Estimated by a model fitted to DFT

- monoclinic HfO2, F on O's site next to Na on Hf's site: surrogate HSE06 (remark: shallow levels aren't counted) transition level below conduction band (+2/+1) 5.4 eV